ML estimates for real and hypothetical materials:

Calculations on Hf₃Ag₂ [No. 139] with ML-r²SCAN yield a formation enthalpy of -0.04 eV atom⁻¹.

Calculations on a TaGe₂ contact on SiGe(001) with ML-r²SCAN yield an interfacial energy of 1.25 J m-2.